Note: every value here is a machine-learned estimate of the named method's result; none was calculated or measured. Some random noise has been added.

Within the ML-HSE06 approximation, the neutral complex binding energy for the nearest-neighbour configuration of the C_Si substitutional defect and interstitial B in SiGe, ordered as zinc blende (the real alloy is random) takes the value 2.3 eV.
For an extra W atom between lattice sites at the interface of Hf5Si3 (Mn5Si3 type) on Ge(111) (remark: an idealized interface), the segregation energy per atom (most stable interface position minus a position inside the semiconductor) at the ML-r2SCAN level of theory is -4.6 eV.
The entry for the Ag(001)/Sr-ended orthorhombic perovskite-type SrHfO3(010) interface after the addition of 12.0 atoms/nm² of Zr (remark: this method failed a lab check: a work of adhesion's change between two substrates) records the ML-r2SCAN+rVV10 relaxed adhesion energy (work per area to split the interface, minimized over which surface keeps the impurity) as 2.4 J/m².
Applied to the Nb(110)/ζ-Fe2N-type V2C(111) stack with 12.3 atoms of Al per square nanometre between the layers (remark: this method has passed no lab check, and failed one on pairs that react), ML-r2SCAN+rVV10 gives the relaxed film-substrate work of separation as about 3.71 J/m².
Within ML-r2SCAN+rVV10, the relaxed separation work (lower of the values for leaving the impurity on the film or on the substrate) for Mo2C(111) (ζ-Fe2N structure) coated with Pb(001), with 12.9 Cl atoms per square nanometre at the boundary (remark: this method has passed no lab check, and failed one on pairs that react) comes to 1.4 J/m2.
We consider W at an interstitial site immediately neighbouring Mo occupying one C site in diamond (remark: all defects neutral), for which the ML-HSE06 defect-defect binding energy is about 5.0 eV.
For a system consisting of the TiN(001)/bixbyite-type Y2O3(110) boundary decorated with a sheet density of 1.0e15 Cr atoms per cm² (remark: not checked against measurements), the ML-r2SCAN work of separation is 2.1 J/m2.
Property: defect-defect binding energy; system: a defect pair in Sc2O3 with interstitial Zn next to a single Bi atom replacing Sc (remark: all defects neutral); ML-HSE06 value: 1.3 eV.
When the RuAl(110)-on-CrB-type NbB(111) interface carrying B impurities at 1.3e15 cm⁻² (remark: this method has passed no lab check, and failed one on pairs that react) is treated with ML-r2SCAN+rVV10, the work of separation after relaxation is 4.3 J/m2.
Applied to an interstitial vanadium atom bound to a cluster of four S substituted next to a vacancy in germanium, ML-HSE06 gives the neutral-interstitial binding energy as about 2.14 eV.
Result for the Nb(110)/tetragonal zirconia-type HfO2(101) boundary decorated with O at an areal density of 8.9 nm^-2 (remark: not checked against measurements), ML-r2SCAN level, impurity-modified work of separation: 1.1 J/m2.
The ML-r2SCAN value of the segregation energy (minimum dopant energy over interface sites minus its energy within the semiconductor) for interstitial Co at the junction of C49-TiSi2 (C49) and SiGe(110) (remark: an idealized interface) is about -3.0 eV.
